Surrogate-model predictions

Within surrogate r2SCAN, C migration by the vacancy mechanism in TaN in P-6m2 (WC-type, on Ta's site, paired with a vacancy of Ta) is found to have a migration energy of 3.73 eV. Within ML-estimated r2SCAN, Re migration by the vacancy mechanism in ZrO2 in P42/nmc (tetragonal, on Zr's site, paired with a vacancy of Zr, charge -1) is found to have a long-range migration barrier of 3.58 eV. Cd_Y bound to a nearest-neighbour Y vacancy, q = -4 in Y2O3 (bixbyite) was studied in ML-predicted r2SCAN, where its migration enthalpy equals 2.33 eV. Be_Zn–V_Zn pair with charge -2 in zinc-blende ZnSe was studied in ML-estimated r2SCAN, where its hopping barrier for long-range diffusion equals 1.47 eV. Within ML-predicted r2SCAN, vacancy-mediated Se diffusion in NiSi2 in Fm-3m (fluorite-type, on Si's site, paired with a vacancy of Si) is found to have an activation energy for migration of 1.6 eV. Within ML-estimated HSE06, the interstitial Fe atom in the 0 charge state in GaAs (zinc-blende) is found to have a diffusion barrier of 0.56 eV. B substituting Cd and migrating via a Cd vacancy with charge -1 in CdTe in F-43m (zinc-blende) was studied in ML-r2SCAN, where its long-range migration barrier equals 2 eV. Within ML-predicted r2SCAN, the Mn interstitial in charge state +2 in Al2O3 in R-3c (corundum) is found to have a hopping barrier for long-range diffusion of 3.53 eV. Mobile interstitial Ar with charge 0 in InGaZnO4 in P2/m (ordered crystalline) was studied in ML-predicted HSE06, where its long-range migration barrier equals 0.97 eV. Within estimated r2SCAN, mobile interstitial Zr in the 0 charge state in orthorhombic Si2N2O is found to have a migration barrier of 0.99 eV. C-site Ti with an adjacent C vacancy, q = 0 in SiC (4H) was studied in surrogate r2SCAN, where its diffusion barrier equals 4.88 eV. Zn in interstitial configuration in charge state +2 in C in Fd-3m (diamond-cubic) was studied in ML-predicted HSE06, where its activation energy for migration equals 0.92 eV. Bi(i)(+1) in Ga2O3 in C2/m (β-phase) was studied in ML-predicted HSE06, where its long-range migration barrier equals 0.93 eV. Interstitially diffusing Ge [+4] in rock-salt MgO was studied in ML-estimated r2SCAN, where its diffusion barrier equals 2.37 eV. Within estimated r2SCAN, Mn substituting Ga and migrating via a Ga vacancy in the -3 charge state in GaN in P63mc (wurtzite) is found to have a hopping barrier for long-range diffusion of 2.16 eV. Within ML-predicted HSE06, P hopping via vacancies in ZnO in P63mc (wurtzite, on Zn's site, paired with a vacancy of Zn, charge +1) is found to have a long-range migration barrier of 3.01 eV. The 0 state of S on interstitial sites in YF3 (orthorhombic) was studied in estimated r2SCAN, where its hopping barrier for long-range diffusion equals 0.55 eV. Within estimated r2SCAN, Sb interstitial in the +1 charge state in HfSiO4 in I41/amd (zircon-type) is found to have a diffusion barrier of 0.69 eV. Within ML-estimated HSE06, interstitial zirconium diffusion in SiO2 in P3221 (α-quartz, charge +4) is found to have a diffusion barrier of 1.05 eV. Pt_Ta bound to a nearest-neighbour Ta vacancy in TaC in Fm-3m (rock-salt) was studied in ML-r2SCAN, where its migration barrier equals 4.45 eV. Within ML-r2SCAN, P hopping via vacancies in Ge in Fd-3m (diamond-cubic, on Ge's site, paired with a vacancy of Ge, charge -2) is found to have a rate-limiting migration barrier of 1.19 eV. Within ML-r2SCAN, Nb_i in the +3 charge state in CaF2 in Fm-3m (fluorite-type) is found to have an activation energy for migration of 2.31 eV. Diffusing Co interstitials, q = +1 in SiGe (ordered zinc-blende) was studied in surrogate r2SCAN, where its energy barrier for diffusion (excluding formation) equals 0.56 eV. Within estimated HSE06, Re migration by the interstitial mechanism in HfO2 in P21/c (monoclinic, charge +2) is found to have a long-range migration barrier of 3.48 eV.